Rough figures, taken from calculations and perturbed at random.

The short answer is that the approximate r2SCAN (Ansatz, on VASP's structure) segregation energy from the bulk for the As impurity occupying Si site 8 in the amorphous Ti0.50Si0.50 contact film on Si (sample 15, neighbouring atoms: 7 Ti and 2 Si) is -1.1 eV.
Approximate r2SCAN (VASP, relaxed, k points: 4) puts the segregation energy from the bulk for the Ga-on-Si defect in atomic layer 4 (site 4, next to 4 Si atoms) of the Si/amorphous Ti0.33Si0.67 junction, sample 1 at -0.28 eV.
What does approximate HSE06 give for the conduction band offset (Ge less Si) of the interface of Ge on Si(001)? about 0.31 eV.
Approximate r2SCAN+rVV10 with HSE06 band edges conduction offset (film less substrate) for Pn-3m SiC2N4(110) on a F-43m AlP(110) substrate: about 2.0 eV.
System: the B-on-Si defect in atomic layer 4 (site 1, next to 4 Si atoms) of the Si/amorphous Ti0.50Si0.50 junction, sample 1; functional: approximate r2SCAN (VASP, relaxed); shift of the electron barrier: about 0.49 eV.
We consider Y on Zr's site next to interstitial H in HfZrO4 (Pc, an ordered alloy), for which the approximate HSE06 binding energy (positive if they attract) (between neutral defects) is 4.62 eV.
Here the hole barrier from the lower sheet into the upper for a bilayer with WSTe on top of WSe2 (remark: this method failed a lab check: barrier for holes) is given by approximate r2SCAN+rVV10 with HSE06 band edges as about -0.75 eV.
Approximate HSE06 puts the binding energy (positive if they attract) (Be_Si(0) + Ga_Si(0) → Be_Si–Ga_Si(0)) for the Ga_Si–Be_Si complex in 4H-SiC (P6_3mc, no. 186) at about 0.54 eV.
